- LiScRhSb (space group F-43m), Li vacancy: ML-r2SCAN with HSE06 band edges (remark: further charges may be stable) (0/1-) thermodynamic transition level above the valence band edge 0.00 eV
- Ga1 N1 O1 Zn1 (space group Pca2₁, #29), lithium on the zinc site: ML-DD-RSH-CAM (remark: further charges may be stable) (0/1-) thermodynamic transition level above the valence band edge 1.59 eV
- Al10BiSb3As6 (space group P-43m), interstitial As: ML-HSE06 (remark: further charges may be stable) (0/1-) thermodynamic transition level above the valence band edge 0.68 eV
- C16H12K2O6 (space group P21/c), B on O's site: ML-HSE06 (remark: further charges may be stable) (0/1-) thermodynamic transition level above the valence band edge 3.17 eV
- C3 N6 Sc2 (space group R3̄c, #167), magnesium on the scandium site: ML-HSE06 (remark: further charges may be stable) (0/1-) thermodynamic transition level above the valence band edge 0.56 eV
- ZnBe2Se3 (space group Cc), N on Se's site: ML-r2SCAN with HSE06 band edges (remark: further charges may be stable) (0/1-) thermodynamic transition level above the valence band edge 0.12 eV
- Ca2 O4 W1 (space group C2/c, #15), carbon on the oxygen site: ML-HSE06 (remark: further charges may be stable) (0/1-) thermodynamic transition level above the valence band edge 0.83 eV
- Ga1 La2 N3 (space group C2/c, #15), magnesium on the gallium site: ML-HSE06 (remark: further charges may be stable) (0/1-) thermodynamic transition level above the valence band edge 0.19 eV
- K8Hg3CdTe4 (space group Pm-3m), Cd vacancy: ML-r2SCAN+rVV10 with HSE06 band edges (remark: further charges may be stable) (0/1-) thermodynamic transition level above the valence band edge 0.77 eV
- Sb1 Sc1 Se3 (space group P2₁/m, #11), oxygen on the antimony site: ML-r2SCAN+rVV10 with HSE06 band edges (remark: further charges may be stable) (0/1-) thermodynamic transition level above the valence band edge 0.00 eV
- Cu2BeSnS4 (space group I-42m), Ca on Sn's site: ML-HSE06 (remark: further charges may be stable) (0/1-) thermodynamic transition level above the valence band edge 0.10 eV
- Br1 Cl3 Mg2 (space group R3̄m, #166), lithium on the magnesium site: ML-r2SCAN+rVV10 with HSE06 band edges (remark: further charges may be stable) (0/1-) thermodynamic transition level above the valence band edge 1.56 eV